## Ca<sub>6</sub>V<sub>3</sub>AsO<sub>12</sub> (space group I4/mmm)
ML-r2SCAN meta-GGA results
effective longitudinal optical phonon frequency: 59 meV